Estimates from a network trained on simulations for real and hypothetical materials:

tetragonal lithium hydroxide (001)/cubic rubidium hydride (110) heterojunction, lattice match 3 by ML-r²SCAN+rVV10 with HSE06 band edges → conduction band discontinuity ΔEc (positive if higher in the film) -0.35 eV